Machine-learning estimates, not calculations

Q: What does ML-estimated hybrid DFT (HSE06) give for Cr on C's site next to P on C's site in 4H-SiC [P63mc]?
A: The Eb (neutral pair from neutral constituents, > 0 is attractive) is 0.66 eV.

Task: estimate the ML-estimated hybrid DFT (HSE06) result for the P_O-Oᵢ associate in HfO₂ [Pca2₁, no. 29].
Answer: Eb (neutral pair from neutral constituents, > 0 is attractive) 2.79 eV

Task: estimate the ML-hybrid DFT (HSE06) result for the F_O-Fe_Al associate in alpha-Al₂O₃ [R3̄c, no. 167] (remark: shallow levels aren't counted).
Answer: (0/-) charge transition level above the VBM 6.82 eV

Q: What does surrogate DFT (r2SCAN) give for C diffusing interstitially in α-quartz SiO₂ (q = -2)?
A: The migration barrier is 1.99 eV.

Task: estimate the estimated hybrid DFT (HSE06) result for Hf diffusing interstitially in AlN (q = +4).
Answer: migration barrier 1.87 eV